{"formula": "junction between Si1−xGex (x = 0.96875) and GaAs0.5625P0.375Sb0.0625, strained to GaP0.75Sb0.25 (001)", "xc": "ML-HSE06 + spin-orbit coupling", "predicted band gap of Si0.03125Ge0.96875 [eV]": 0.76}
{"formula": "junction between Cd0.4375Mg0.5625S0.4375Te0.5625 and CdS0.25Se0.6875Te0.0625, strained to GaSb (001)", "xc": "ML-HSE06 + spin-orbit coupling", "predicted band gap of Cd0.4375Mg0.5625S0.4375Te0.5625 [eV]": 2.07}
{"formula": "junction between In0.625Al0.375As0.9375Sb0.0625 and In0.125Al0.875As0.375Sb0.625, strained to GaSb (110)", "xc": "ML-HSE06 + spin-orbit coupling", "predicted band gap of In0.625Al0.375As0.9375Sb0.0625 [eV]": 0.60}
{"formula": "Si0.25Ge0.75/Si0.375Ge0.625 on Si0.5Ge0.5(001)", "xc": "ML-HSE06 + spin-orbit coupling", "predicted band gap of Si0.25Ge0.75 [eV]": 0.85}
{"formula": "Ge/Si0.375Ge0.625 on GaAs(001)", "xc": "ML-HSE06 + spin-orbit coupling", "predicted band gap of Ge [eV]": 0.71}
{"formula": "junction between CdxMg1−xTe (x = 0.6875) and CdSe1−xTex (x = 0.875), strained to CdTe (001)", "xc": "ML-HSE06 + spin-orbit coupling", "predicted band gap of Cd0.6875Mg0.3125Te [eV]": 1.74}
{"formula": "InP/Cd0.125Mg0.875Se on GaAs0.75Sb0.25(001)", "xc": "ML-HSE06 + spin-orbit coupling", "predicted band gap of InP [eV]": 1.42}
{"formula": "junction between In0.5Ga0.5As0.875P0.125 and In0.125Al0.875As0.125Sb0.875, strained to InAs (110)", "xc": "ML-HSE06 + spin-orbit coupling", "predicted band gap of In0.5Ga0.5As0.875P0.125 [eV]": 0.298}
{"formula": "junction between Al0.1875Ga0.8125As0.0625P0.9375 and GaAs, strained to In0.375Ga0.625P (001)", "xc": "ML-HSE06 + spin-orbit coupling", "predicted band gap of Al0.1875Ga0.8125As0.0625P0.9375 [eV]": 1.80}
{"formula": "junction between ZnxCd1−xSe (x = 0.3125) and InxGa1−xP (x = 0.6875), strained to GaAs (001)", "xc": "ML-HSE06 + spin-orbit coupling", "predicted band gap of Zn0.3125Cd0.6875Se [eV]": 1.49}
{"formula": "junction between ZnxCd1−xSe (x = 0.5) and AlAs0.3125P0.375Sb0.3125, strained to InP (001)", "xc": "ML-HSE06 + spin-orbit coupling", "predicted band gap of Zn0.5Cd0.5Se [eV]": 1.72}
{"formula": "junction between InAs and Hg0.4375Zn0.5Mg0.0625Se, strained to GaAs (001)", "xc": "ML-HSE06 + spin-orbit coupling", "predicted band gap of InAs [eV]": 0.341}
{"formula": "junction between In0.125Al0.875As0.25Sb0.75 and InxGa1−xSb (x = 0.0625), strained to InAs (001)", "xc": "ML-HSE06 + spin-orbit coupling", "predicted band gap of In0.125Al0.875As0.25Sb0.75 [eV]": 1.46}
{"formula": "junction between In0.4375Al0.0625Ga0.5As0.5P0.5 and InxAl1−xP (x = 0.5625), strained to GaSb (001)", "xc": "ML-HSE06 + spin-orbit coupling", "predicted band gap of In0.4375Al0.0625Ga0.5As0.5P0.5 [eV]": 0.509}
{"formula": "junction between ZnxCd1−xSe (x = 0.875) and Zn0.5625Mg0.4375S0.3125Se0.6875, strained to InAs (001)", "xc": "ML-HSE06 + spin-orbit coupling", "predicted band gap of Zn0.875Cd0.125Se [eV]": 1.40}
{"formula": "Al0.1875Ga0.8125As/In0.75Ga0.25As on GaAs(110)", "xc": "ML-HSE06 + spin-orbit coupling", "predicted band gap of Al0.1875Ga0.8125As [eV]": 1.53}
{"formula": "junction between InxGa1−xN (x = 0.25) and AlxGa1−xN (x = 0.4375), strained to Al0.4375Ga0.5625N (0001)", "xc": "ML-HSE06 + spin-orbit coupling", "predicted band gap of In0.25Ga0.75N [eV]": 2.25}
{"formula": "AlAs0.125P0.875/Al0.5Ga0.5P on AlAs0.4375P0.5625(001)", "xc": "ML-HSE06 + spin-orbit coupling", "predicted band gap of AlAs0.125P0.875 [eV]": 2.06}
{"formula": "junction between MgTe and ZnTe, strained to CdTe (001)", "xc": "ML-HSE06 + spin-orbit coupling", "predicted band gap of MgTe [eV]": 2.93}
{"formula": "AlAs0.25P0.75/AlAs on In0.625Ga0.375P(001)", "xc": "ML-HSE06 + spin-orbit coupling", "predicted band gap of AlAs0.25P0.75 [eV]": 1.77}
{"formula": "junction between Si1−xGex (x = 0.21875) and ZnS1−xSex (x = 0.625), strained to Si (001)", "xc": "ML-HSE06 + spin-orbit coupling", "predicted band gap of Si0.78125Ge0.21875 [eV]": 1.03}
{"formula": "Cd0.6875Mg0.3125S/In0.4375Al0.5625As on InP(001)", "xc": "ML-HSE06 + spin-orbit coupling", "predicted band gap of Cd0.6875Mg0.3125S [eV]": 2.63}
{"formula": "junction between In0.0625Al0.9375As0.1875Sb0.8125 and InAs, strained to InP (110)", "xc": "ML-HSE06 + spin-orbit coupling", "predicted band gap of In0.0625Al0.9375As0.1875Sb0.8125 [eV]": 1.00}
{"formula": "junction between In0.875Al0.125As0.6875P0.3125 and AlAs1−xSbx (x = 0.125), strained to GaAs (001)", "xc": "ML-HSE06 + spin-orbit coupling", "predicted band gap of In0.875Al0.125As0.6875P0.3125 [eV]": 0.93}
{"formula": "In0.8125Al0.1875Sb/MgSe0.3125Te0.6875 on InP0.1875Sb0.8125(001)", "xc": "ML-HSE06 + spin-orbit coupling", "predicted band gap of In0.8125Al0.1875Sb [eV]": 0.414}
{"formula": "junction between InAs1−xSbx (x = 0.0625) and In0.0625Ga0.9375As0.3125Sb0.6875, strained to InP (001)", "xc": "ML-HSE06 + spin-orbit coupling", "predicted band gap of InAs0.9375Sb0.0625 [eV]": 0.230}
{"formula": "junction between HgxZn1−xS (x = 0.3125) and GaSb, strained to InP (001)", "xc": "ML-HSE06 + spin-orbit coupling", "predicted band gap of Hg0.3125Zn0.6875S [eV]": 1.50}
{"formula": "junction between Zn0.875Mg0.125Se0.9375Te0.0625 and Sn, strained to GaAs (001)", "xc": "ML-HSE06 + spin-orbit coupling", "predicted band gap of Zn0.875Mg0.125Se0.9375Te0.0625 [eV]": 2.23}
{"formula": "junction between In0.625Al0.125Ga0.25As and In0.1875Al0.75Ga0.0625As0.5Sb0.5, strained to GaAs (001)", "xc": "ML-HSE06 + spin-orbit coupling", "predicted band gap of In0.625Al0.125Ga0.25As [eV]": 0.80}
{"formula": "junction between Al0.0625Ga0.9375As0.5625Sb0.4375 and InxGa1−xAs (x = 0.375), strained to In0.25Al0.75As (001)", "xc": "ML-HSE06 + spin-orbit coupling", "predicted band gap of Al0.0625Ga0.9375As0.5625Sb0.4375 [eV]": 0.89}
{"formula": "junction between AlxGa1−xAs (x = 0.375) and AlxGa1−xAs (x = 0.125), strained to GaP (001)", "xc": "ML-HSE06 + spin-orbit coupling", "predicted band gap of Al0.375Ga0.625As [eV]": 1.60}
{"formula": "junction between Mg0.5Zn0.5S0.3125Te0.6875 and InAs1−xSbx (x = 0.0625), strained to GaSb (001)", "xc": "ML-HSE06 + spin-orbit coupling", "predicted band gap of Mg0.5Zn0.5S0.3125Te0.6875 [eV]": 2.15}